| formula | space group | theory | optical dielectric constant (real part, 633 nm) |
|---|---|---|---|
| Sc6Ti5Pd | Cm | ML-r2SCAN meta-GGA | -1.2 |
| orthorhombic Al₅Pd₃Ca | Cmcm | ML-r2SCAN meta-GGA | -10.1 |